CdFr3I5 (Pnma) by ML-r²SCAN+rVV10 → energy of formation -1.4 eV/atom
Ag2PRb4S8V (F222) by ML-HSE06 → energy of formation -0.9 eV/atom